Machine-learning estimates, not calculations

compound, functional, W_sep [J/m²]
Rh(111) (Fm-3m) covered by Hf3Si2(110) (P4/mbm), ML-r2SCAN+rVV10, 5.45